Calculated results with some random noise added

| Formula | Space group | System | Theory | Remark | Result |
|---|---|---|---|---|---|
| α-quartz SiO2 | - | N-on-O substitution directly beside S occupying one O site | approximate HSE06 | - | association energy for N_O(0) + S_O(0) → N_O–S_O(0) 0.4 eV |
| ferroelectric orthorhombic HfO2 | - | La_Hf-Ta_Hf pair | approximate HSE06 | - | binding energy (positive if they attract) (La_Hf(0) + Ta_Hf(+1) → La_Hf–Ta_Hf(+1)) 0.59 eV |
| wurtzite GaN | P63mc | S on N's site next to a vacancy of Ga | approximate HSE06 | S_N–v_Ga can rearrange into a lower defect | fixed-charge binding energy for S_N(+1) + v_Ga(0) → S_N–v_Ga(+1) 1.89 eV |
| α-Al2O3 | - | Ga_Al-La_Al pair | approximate HSE06 | some electrons of Ga_Al(-2) may be the host's own | binding energy (positive if they attract) (Fermi level at the conduction band's bottom) 0.45 eV |
| silicon | - | vacancy of Si next to interstitial F | approximate HSE06 | - | binding energy (positive if they attract) (v_Si(0) + F_i(-1) → v_Si–F_i(-1)) 2.51 eV |
| monoclinic ZrO2 | - | interstitial O atom and interstitial O side by side | approximate HSE06 | - | energy gain upon O_i(0) + O_i(+1) → O_i–O_i(+1) -0.08 eV |
| wurtzite AlN | - | Zn at a site normally held by Al immediately neighbouring Be substituting for Al | approximate HSE06 | - | reaction energy gain for Be_Al(0) + Zn_Al(-1) → Be_Al–Zn_Al(-1) 0.53 eV |
| 4H-SiC | - | H_i-O_i complex | approximate HSE06 | - | binding energy (Fermi level at the valence band's top) 1.42 eV |
| HfZrO4 | Pc | Si on Hf's site next to a vacancy of O, an ordered alloy | approximate HSE06 | some electrons of Si_Hf(-2) may be the host's own | binding energy (positive if they attract) (Si_Hf(-2) + v_O(0) → Si_Hf–v_O(-2)) 1.12 eV |
| rutile GeO2 | - | first-neighbour pair formed by an extra H atom between lattice sites and a vacancy on the O sublattice | approximate HSE06 | the atom fills the vacancy | Fermi-level-dependent binding energy at mid-gap -0.42 eV |
| beta-Ga2O3 | C2/m | Zn-on-Ga substitution with one Ti atom in place of a host Ga atom as its nearest neighbour | approximate HSE06 | - | pair binding energy at total charge -1 0.18 eV |